These calculated values have been blurred a little, so none is exact

With approximate HSE, we obtain for Al on Si's site next to interstitial Ni in diamond cubic Si (space group Fd-3m) a pair binding energy for Al_Si (q = -1) + Ni_i (q = 0) + h⁺ → (Al_Si-Ni_i) (q = 0) (isolated defects minus complex) of 0.61 eV.